Machine-learning estimates, not calculations

cubic InP in No. 216, Sn atom occupying an In lattice site adjacent to an Al atom occupying an In lattice site
functional: surrogate DFT-HSE06
binding energy E_b (> 0 is attractive) for E_F = E_v + E_g/2: -0.02 eV